Machine-learning estimates, not calculations

Within estimated r2SCAN+rVV10, the orthorhombic Ni2Si(101)/body-centered cubic Mo(110) interface is found to have an interfacial work of separation of 4.8 J/m^2. Within estimated r2SCAN+rVV10, the tetragonal Zr5Te4(110)/CsCl-type TiTc(111) interface is found to have an interfacial work of separation of 2.2 J/m^2. the C49 ZrSi2(001)/monoclinic ZrO2(11-1) interface was studied in estimated r2SCAN+rVV10 (remark: this method failed a lab check: work of separation), where its interfacial work of separation equals 1.3 J/m^2. Within estimated r2SCAN+rVV10, the cubic Li2AgSb(100)/cubic LaP(100) interface is found to have an interfacial work of separation of 1 J/m^2. R-3c LaCuO3(11-20) on F-43m SiGe(110) was studied in estimated r2SCAN+rVV10 (remark: this method failed a lab check: work of separation), where its interfacial work of separation equals 3.6 J/m^2. the cubic SrHg(100)/rhombohedral CaMgC2O6(10-14) interface was studied in estimated r2SCAN+rVV10 (remark: this method failed a lab check: work of separation), where its interfacial work of separation equals 0.7 J/m^2. the hexagonal LaCu2(0001)/tetragonal TiAl(101) interface was studied in estimated r2SCAN+rVV10, where its interfacial work of separation equals 3.1 J/m^2. the tetragonal Bi2O2Te(101)/M'-type GdTaO4(010) interface was studied in estimated r2SCAN+rVV10, where its interfacial work of separation equals 0.4 J/m^2. Within estimated r2SCAN+rVV10, the body-centered cubic K(110)/orthorhombic MoP2(021) interface is found to have an interfacial work of separation of 1 J/m^2. Within estimated r2SCAN+rVV10, the rhombohedral ZnGeO3(0001)/trigonal Ag2BaS2(0001) interface is found to have an interfacial work of separation of 0.8 J/m^2. Within estimated r2SCAN+rVV10, Pa-3 CuS2(100) on Fm-3m LaS(100) is found to have an interfacial work of separation of 2.2 J/m^2. Within estimated r2SCAN+rVV10, I41/amd SrCu2O2(100) on P63mc AlN(11-20) is found to have an interfacial work of separation of 2.6 J/m^2.